Task: estimate the ML-r²SCAN+D4 result for PuCoAl (Amm2, orthorhombic).
Answer: DOS at E_F 0.87 per eV per atom

Task: estimate the ML-r2SCAN meta-GGA result for ordered Ba0.5Sr0.5Sc2Si3 (Pbam, orthorhombic).
Answer: dip reflectance 41.8 %

Task: estimate the ML-r²SCAN+rVV10 result for CsTlSb (P-1).
Answer: C13 10 GPa

Q: What does ML-r2SCAN meta-GGA give for Sr7Ni6SnGe6 (Cmmm)?
A: The absorption cross section per unit volume of a small sphere in water from 400 to 700 nm is 26.4 μm²/μm³.